A fitted model's guesses for real and hypothetical materials:

Q: What does ML-r²SCAN+U shifted to the HSE06 gap give for Fe3AsO6 in R3?
A: The n at 589 nm is 2.55.

Task: estimate the ML-r²SCAN+U+rVV10 shifted to the HSE06 gap result for NaMn5H12 in C2/m.
Answer: n at 589 nm 3.02

Task: estimate the ML-r²SCAN shifted to the HSE06 gap result for RbHo(CO3)F2 in Fddd, #70.
Answer: n at 589 nm 1.59

Q: What does ML-r²SCAN shifted to the HSE06 gap give for Be12Sn2O15 in P3m1, #156?
A: The n at 589 nm is 1.91.

Q: What does ML-r²SCAN shifted to the HSE06 gap give for Ca5MgIn2N6 in P1?
A: The n at 589 nm is 2.66.

Task: estimate the ML-r²SCAN+U shifted to the HSE06 gap result for KPuO2(NO3)3 in Cc, #9.
Answer: n at 589 nm 1.70

Task: estimate the ML-r²SCAN+rVV10 shifted to the HSE06 gap result for C9H19ClN2O2V2Si in Pc, #7.
Answer: n at 589 nm 1.76

Q: What does ML-r²SCAN shifted to the HSE06 gap give for Ba9Sr3Mo4N16 in P2_1, #4?
A: The n at 589 nm is 2.47.

Task: estimate the ML-r²SCAN shifted to the HSE06 gap result for Zn2AsBr in I-42d, #122.
Answer: n at 589 nm 2.73

Task: estimate the ML-r²SCAN+rVV10 shifted to the HSE06 gap result for Ba3Al2S6 in C2/c, #15.
Answer: n at 589 nm 2.19

Task: estimate the ML-r²SCAN+rVV10 shifted to the HSE06 gap result for Aurivillius-phase Sr2Bi4Ti5O18 in Aea2, #41.
Answer: n at 589 nm 2.35

Q: What does an ML model of an independent-particle absorption spectrum (r²SCAN, shifted to HSE06's gap) give for RbYRuO4 in Pnma, #62?
A: The n at 589 nm is 2.47.

Task: estimate the ML-r²SCAN+U shifted to the HSE06 gap result for MgMnP4O12 in P1, #1.
Answer: n at 589 nm 1.60

Q: What does ML-r²SCAN+U shifted to the HSE06 gap give for Sr2CrV3O11 in P-1, #2?
A: The n at 589 nm is 2.11.

Q: What does ML-r²SCAN+U shifted to the HSE06 gap give for CsCrP2O7 in P2_1/c, #14?
A: The n at 589 nm is 1.70.

Task: estimate the ML-r²SCAN+U shifted to the HSE06 gap result for MnGa4B2O10 in P21/c.
Answer: n at 589 nm 1.83